# Surrogate-model predictions (not simulated directly)

ML-r²SCAN run on GaSb(110)/CaPb3 interface finished: interfacial energy σ = 0.03 J/m^2
ML-r²SCAN run on AlGaSb2(001)/ScB12 interface finished: interfacial energy σ = 1.28 J/m^2
ML-r²SCAN run on Ge(001)/VNi2 interface finished: interfacial energy σ = 0.72 J/m^2
ML-r²SCAN run on GaP(110)/Os interface finished: interfacial energy σ = 1.79 J/m^2
ML-r²SCAN run on GaN(10-10)/Sc2Sb interface finished: interfacial energy σ = -1.17 J/m^2
ML-r²SCAN run on diamond(001)/Ti3AlC2 interface finished: interfacial energy σ = 0.84 J/m^2
ML-r²SCAN run on AlGaN2(000-1)/ScPd interface finished: interfacial energy σ = 0.22 J/m^2
ML-r²SCAN run on GaN(000-1)/NbSi2 interface finished: interfacial energy σ = 1.72 J/m^2
ML-r²SCAN run on GaP(110)/Mo3Ge interface finished: interfacial energy σ = 1.27 J/m^2
ML-r²SCAN run on c-BN(110)/Rh2Si interface finished: interfacial energy σ = 3.85 J/m^2
ML-r²SCAN run on BeTe(110)/Ni4B3 interface finished: interfacial energy σ = 1.49 J/m^2
ML-r²SCAN run on ZnO(10-10)/MgY interface finished: interfacial energy σ = -6.63 J/m^2
ML-r²SCAN run on SiGe(110)/ZrNi2Ga interface finished: interfacial energy σ = 0.26 J/m^2
ML-r²SCAN run on AlGaN2(000-1)/ZrIr3 interface finished: interfacial energy σ = 1.64 J/m^2
ML-r²SCAN run on ZnSe(001)/HfGe interface finished: interfacial energy σ = 0.22 J/m^2
ML-r²SCAN run on GaSb(001)/Hf5Si3 interface finished: interfacial energy σ = 0.70 J/m^2
ML-r²SCAN run on NbO on ZnO(0001) finished: interfacial energy σ = -3.16 J/m^2
ML-r²SCAN run on 4H-SiC(000-1)/WRh3 interface finished: interfacial energy σ = 0.51 J/m^2
ML-r²SCAN run on SiGe(001)/Cr3Si interface finished: interfacial energy σ = 1.95 J/m^2
ML-r²SCAN run on Si(001)/Sc3RuC4 interface, with segregated La finished: interfacial energy σ = 0.04 J/m^2
ML-r²SCAN run on GaAs(001)/AuGa2 interface finished: interfacial energy σ = 0.77 J/m^2
ML-r²SCAN run on Si(001)/Ca2In interface finished: interfacial energy σ = 0.03 J/m^2
ML-r²SCAN run on VP4 on AlN(10-10) finished: interfacial energy σ = 2.21 J/m^2
ML-r²SCAN run on ZnTe(001)/CaSi interface finished: interfacial energy σ = -0.85 J/m^2
ML-r²SCAN run on ErZn12 on Ga2AsP(001) finished: interfacial energy σ = 0.62 J/m^2
ML-r²SCAN run on c-BN(110)/Ta3Au interface finished: interfacial energy σ = 3.50 J/m^2
ML-r²SCAN run on PdCu on CdZnTe2(110) finished: interfacial energy σ = 0.44 J/m^2
ML-r²SCAN run on 6H-SiC(0001)/RhGa interface finished: interfacial energy σ = 1.48 J/m^2
ML-r²SCAN run on VGe2 on GaN(10-10) finished: interfacial energy σ = 1.64 J/m^2
ML-r²SCAN run on Ru2Si on GaP(110) finished: interfacial energy σ = 0.71 J/m^2
ML-r²SCAN run on In2AsP(001)/AuCu interface finished: interfacial energy σ = 0.64 J/m^2
ML-r²SCAN run on Si(110)/ZrIr3 interface, with segregated H finished: interfacial energy σ = -0.27 J/m^2